crystal	theory	remark	n-type Schottky barrier height [eV]
P6_3/mmc Ti2GaN(0001) contact to F-43m ZnTe(100)	ML-r2SCAN+rVV10 with HSE06 band edges	this method failed a lab check	1.17
CuZn(110) on Si2N2O(110) (sinoite structure)	ML-r2SCAN+rVV10 with HSE06 band edges	-	4.17